Estimates, from a fitted model

# ML-estimated Debye temperature Θ_D [K]; ML-estimated ΔH_f [eV/at.]; ML-estimated elastic modulus [GPa]; ML-estimated bulk modulus B [GPa]
Cr5B2Pb 468 -0.14 250 174
La0.97Mg1.03AlO4 589 -3.49 230 155
Ca2NSc 317 -0.84 48 45.3
ScAu2Pd5 259 -0.50 150 166
Eu2Sb2I2OF2 164 -2.27 40 34.0
CoAg2Sb2S5 198 -0.31 42 36.9
CeAgB 246 -0.32 90 84
Cs3TlO2 116 -1.17 20 19.4
Zr1.79Nb0.21AlC 513 -0.77 230 133
Ba3TlAg3SbAs3 203 -0.71 66 47.4
BaBe13 833 0.00 200 89
Tb2O2(SnN2) 380 -2.18 170 148
Ir2B5 432 -0.16 270 286
MgGeP2 400 -0.41 90 71
Cu2.9Ag0.1SbSe4 235 -0.22 57 62
ZrSrHf 190 0.02 54 39.0
HfNbSc 234 -0.07 100 92
YNbBi 206 -0.55 100 87
Ga12.8Sn0.2La 275 -0.24 90 68
CaCe2As2 244 -1.35 80 60
Li1.98SeTl0.02 376 -1.42 60 33.6
Pt3Ir 271 0.06 240 289
Sr3ZnPdO6 406 -2.27 150 127
Eu2MnP3 (No. 191) 301 -1.14 100 61